crystal; space group; case; method; migration energy barrier [eV]
monoclinic Mg5Te2S3; C2/c; interstitial Mg (Mg_i) diffusion, ion charge: 2, path: the easiest; ML-HSE06 on a learned potential's paths; 0.58
Sr2InAlS5; Cmc21; S migration by the interstitial mechanism, path: the easiest; ML-r²SCAN+rVV10 on a learned potential's paths; 0.48